Estimates for ideal, clean interfaces

With ML-predicted r2SCAN+rVV10, we obtain for orthorhombic CrB4(100) with a tetragonal ZrH2(101) overlayer a work of separation W_sep of 4.2 J m⁻².
Calculations on tetragonal Mo2N(001) with a tetragonal NbP(101) overlayer with ML-predicted r2SCAN+rVV10 yield a work of separation W_sep of 3.4 J m⁻².
Calculations on orthorhombic PdS2(001) with a tetragonal WO3(001) overlayer with ML-predicted r2SCAN+rVV10 yield a work of separation W_sep of 0.3 J m⁻².
Calculations on P-62m Pt2Ge(11-21) on Immm Na2PtO2(001) with ML-predicted r2SCAN+rVV10 (remark: this method failed a lab check: work of separation) yield a work of separation W_sep of 0.9 J m⁻².
Calculations on cubic AlSb(110) with a cubic PdAs2(110) overlayer with ML-predicted r2SCAN+rVV10 (remark: this method failed a lab check: work of separation) yield a work of separation W_sep of 1.3 J m⁻².
Calculations on hexagonal Zr5Al3C(0001) with a rhombohedral Sb(0001) overlayer with ML-predicted r2SCAN+rVV10 yield a work of separation W_sep of 2 J m⁻².
With ML-predicted r2SCAN+rVV10, we obtain for trigonal BaMg2P2(0001) with a cubic ScB12(111) overlayer (remark: this method failed a lab check: work of separation) a work of separation W_sep of 1.6 J m⁻².
Calculations on cubic VIr3(100) with a cubic Cu(100) overlayer with ML-predicted r2SCAN+rVV10 yield a work of separation W_sep of 4.3 J m⁻².
With ML-predicted r2SCAN+rVV10, we obtain for cubic PrHg(110) with a cubic ZrW2(110) overlayer a work of separation W_sep of 3.1 J m⁻².
Calculations on TiSi2(010) [Cmcm] with an orthorhombic NiGe(001) overlayer with ML-predicted r2SCAN+rVV10 yield a work of separation W_sep of 2.9 J m⁻².
With ML-predicted r2SCAN+rVV10, we obtain for tetragonal CuInSe2(101) with a hexagonal MgTe(11-20) overlayer a work of separation W_sep of 0.5 J m⁻².
Calculations on P4/mmm CuAu(101) on Pnma FeB(210) with ML-predicted r2SCAN+rVV10 yield a work of separation W_sep of 2.5 J m⁻².